monoclinic Sr4Ge3O10 (P21/c), neutral strontium vacancy, μ_Sr at the Sr-rich limit / ML-DFT-r2SCAN / E_f 10.18 eV
rhombohedral Mn5Al8 (R3m), neutral aluminum vacancy, μ_Al at the Al-rich limit / ML-DFT-r2SCAN / E_f 0.69 eV
rhombohedral PbInTe2 (R-3m), neutral indium vacancy, μ_In at the In-rich limit / ML-r2SCAN+rVV10 / E_f 0.54 eV
tetragonal LaNiGe3 (I4mm), neutral germanium vacancy, μ_Ge at the Ge-rich limit / ML-DFT-r2SCAN / E_f 0.97 eV
orthorhombic Y2WOs3Si4 (C222), neutral yttrium vacancy, μ_Y at the Y-rich limit / ML-DFT-r2SCAN / E_f 4.94 eV
triclinic AgSc31Se32S16 (P-1), neutral silver vacancy, μ_Ag at the Ag-rich limit / ML-DFT-r2SCAN / E_f 0.83 eV
monoclinic C14H18Cl4 (P21/c), neutral chlorine vacancy, μ_Cl at the Cl-rich limit / ML-DFT-r2SCAN / E_f 2.64 eV
monoclinic K2HfO3 (C2/m), neutral oxygen vacancy, μ_O at the O-rich limit / ML-DFT-r2SCAN / E_f 6.91 eV